Estimates from a network trained on simulations for known or invented materials

ML-r2SCAN+rVV10 with HSE06 band edges run on AgAl₃As₂Se₂ [P-4m2], Al vacancy (VAl) (remark: further charges may be stable) finished: transition level above valence band (0/-1) = 0.6 eV
ML-r2SCAN meta-GGA run on Ta₃VB₈ (010) surface [Fmmm] finished: surface energy = 2.7 J/m2